Estimates, from a fitted model

# ML-estimated highest phonon frequency [cm⁻¹]; ML-estimated Debye temperature Θ_D [kelvin]; ML-estimated Young's modulus [GPa]; ML-estimated volume per atom [Å³]
YRe2SiTc 385 303 221 16.81
orthorhombic KAgCl2 (Cmcm, #63) 176 185 23.7 25.6
RbNb(TiO3)3 939 450 140 13.77
LiCs(SO4)2 1292 253 26.0 15.74
SnSbAu 150 178 71 24.5
AgCo0.99Cd0.01O2 654 372 150 10.98
Rb2LiInBr6 246 150 21.6 31.7
As2CO4 1453 218 22.8 15.27
Rb2PtCl4 326 148 18.2 31.9
Pb2NaBrO6 746 235 56 15.79
LiBr0.53Cl0.47 219 308 44.4 19.26
As2CuKS4 394 219 29.5 23.9
TiCO3 1365 485 98 11.13
Mn0.792Ge0.198O 574 442 120 12.01
LaTl0.792C0.198 247 163 61 29.2
Ba7Al4Cu2As10 355 245 72 27.4